Surrogate-model predictions

We ran ML-estimated r2SCAN+rVV10 on a film of tetragonal Ti$_{2}$N(110) on hexagonal Hf(10$\bar{1}$1) and found that its work of separation per unit area is 3.69 J/m². We ran ML-estimated r2SCAN+rVV10 on Cd(0001)/IrO$_{2}$(100) (remark: this method has passed no lab check, and failed one on pairs that react) and found that its interface separation energy is 1.81 J/m². We ran ML-estimated r2SCAN+rVV10 on P42/mnm MoO2(001) on Pbcn Mo2C(111) and found that its work of separation per unit area is 3.12 J/m². We ran ML-estimated r2SCAN+rVV10 on Pm-3m SrHg(100) on P4mm BaTiO3(100) (remark: this method failed a lab check: work of separation) and found that its work of separation per unit area is 2.8 J/m². When a film of cubic LaSb(100) on cubic LuPd(110) is calculated with ML-estimated r2SCAN+rVV10, the work of separation per unit area is 1.51 J/m². When a film of B2 YbIn(110) on rhombohedral Bi$_{2}$GeTe$_{4}$(0001) is calculated with ML-estimated r2SCAN+rVV10 (remark: this method failed a lab check: work of separation), the work of separation per unit area is 1.04 J/m². When Fd-3m ScNi2(111) on P-3m1 Ac2O3(0001) is calculated with ML-estimated r2SCAN+rVV10 (remark: this method failed a lab check: work of separation), the work of separation per unit area is 1.56 J/m². We ran ML-estimated r2SCAN+rVV10 on a film of body-centered cubic W(110) on hexagonal SrPd$_{5}$(10$\bar{1}$0) and found that its work of separation per unit area is 4.55 J/m².